Fe$_3$Tc$_2$Pd$_3$Pt$_3$ (Cmmm)
functional: ML-r2SCAN
ΔE$_f$: -0.16 eV/atom